Surrogate-model predictions

## L12 ScRh3(111)/trigonal CaMg2Bi2(0001)
surrogate r2SCAN+rVV10 results
remark: this method failed a lab check: work of separation
work of separation W_sep: 1.98 J/m²

## Fm-3m Pd(100) on Pnnm CuSe2(010)
surrogate r2SCAN+rVV10 results
work of separation W_sep: 2.17 J/m²

## cubic FeRh(110)/Chevrel-phase Mo3Te4(01-12)
surrogate r2SCAN+rVV10 results
work of separation W_sep: 1.21 J/m²

## I4/mmm ZrAl3(101) on F-43m VFeSb(110)
surrogate r2SCAN+rVV10 results
remark: this method failed a lab check: work of separation
work of separation W_sep: 2.84 J/m²

## CsCl-type YbPd(110)/thortveitite-type Lu2Si2O7(110)
surrogate r2SCAN+rVV10 results
remark: this method failed a lab check: work of separation
work of separation W_sep: 1.26 J/m²

## α-Al(100)/cubic GaP(110)
surrogate r2SCAN+rVV10 results
remark: this method failed a lab check: work of separation
work of separation W_sep: 1.22 J/m²

## cubic Laves phase ZrW2(100)/WC-type MoP(0001)
surrogate r2SCAN+rVV10 results
work of separation W_sep: 5.24 J/m²

## cubic HfN(100)/scheelite CaWO4(001)
surrogate r2SCAN+rVV10 results
remark: this method failed a lab check: work of separation
work of separation W_sep: 1.74 J/m²

## antifluorite Na2O(110)/cubic CaF2(110)
surrogate r2SCAN+rVV10 results
work of separation W_sep: 1.55 J/m²

## orthorhombic YGe3(001)/α-Al(100)
surrogate r2SCAN+rVV10 results
work of separation W_sep: 1.62 J/m²

## Zn(0001) on WO3(001)
surrogate r2SCAN+rVV10 results
remark: this method failed a lab check: a work of adhesion's change between two substrates
work of separation W_sep: 0.59 J/m²

## orthorhombic Pd3B(110)/cubic Ca3SnO(100)
surrogate r2SCAN+rVV10 results
remark: this method failed a lab check: work of separation
work of separation W_sep: 1.93 J/m²

## I4/mmm Gd2BiO2(103) on R-3m KLaO2(10-14)
surrogate r2SCAN+rVV10 results
remark: this method failed a lab check: work of separation
work of separation W_sep: 0.92 J/m²

## C40 NbGe2(0001)/cubic GeTe(110)
surrogate r2SCAN+rVV10 results
remark: this method failed a lab check: work of separation
work of separation W_sep: 1.56 J/m²

## orthorhombic V6Si5(011)/D88 Ti5Si3(10-11)
surrogate r2SCAN+rVV10 results
work of separation W_sep: 4.14 J/m²

## Pm-3m HoRh(111) on Fm-3m Ir(111)
surrogate r2SCAN+rVV10 results
work of separation W_sep: 4.16 J/m²

## cubic HoTl(110)/rutile RuO2(101)
surrogate r2SCAN+rVV10 results
work of separation W_sep: 3.49 J/m²

## orthorhombic HfSi(110)/orthorhombic ZrPtGe(001)
surrogate r2SCAN+rVV10 results
work of separation W_sep: 2.85 J/m²

## Cmcm NiB(010) on F-43m TiPtSn(100)
surrogate r2SCAN+rVV10 results
remark: this method failed a lab check: work of separation
work of separation W_sep: 2.36 J/m²

## tetragonal Nb5Si3(100)/tetragonal Pd4Se(001)
surrogate r2SCAN+rVV10 results
work of separation W_sep: 4.78 J/m²

## tetragonal CuAl2(110)/tetragonal CoSn2(101)
surrogate r2SCAN+rVV10 results
work of separation W_sep: 1.73 J/m²

## tetragonal Mo2B(101)/WC-type ZrTe(10-11)
surrogate r2SCAN+rVV10 results
work of separation W_sep: 3.57 J/m²

## fcc Pb(100)/cubic Co2MnSi(111)
surrogate r2SCAN+rVV10 results
work of separation W_sep: 2.46 J/m²

## trigonal NiTe2(0001)/chalcopyrite AgInTe2(001)
surrogate r2SCAN+rVV10 results
remark: this method failed a lab check: work of separation
work of separation W_sep: 0.25 J/m²

## tetragonal MnIr(110)/cubic Ir(100)
surrogate r2SCAN+rVV10 results
work of separation W_sep: 5.64 J/m²

## Im-3m Fe(110) on P63mc InN(11-20)
surrogate r2SCAN+rVV10 results
remark: this method failed a lab check: work of separation
work of separation W_sep: 3.17 J/m²

## bcc Li(110)/cubic Nb3Ge(100)
surrogate r2SCAN+rVV10 results
work of separation W_sep: 2.07 J/m²

## β-Ta2N(0001)/hexagonal Ta4AlC3(0001)
surrogate r2SCAN+rVV10 results
work of separation W_sep: 6.08 J/m²

## cubic FeCo(110)/tetragonal TaTe4(100)
surrogate r2SCAN+rVV10 results
work of separation W_sep: 1.39 J/m²

## cubic Pd3Sn(111)/tetragonal FePd(001)
surrogate r2SCAN+rVV10 results
work of separation W_sep: 3.6 J/m²

## Mg(0001) on RuB2(110) (ruthenium diboride structure)
surrogate r2SCAN+rVV10 results
remark: this method has passed no lab check, and failed one on pairs that react
work of separation W_sep: 2.57 J/m²

## cubic FeRh(100)/eulytite-type Bi4Ge3O12(100)
surrogate r2SCAN+rVV10 results
remark: this method failed a lab check: work of separation
work of separation W_sep: 2.26 J/m²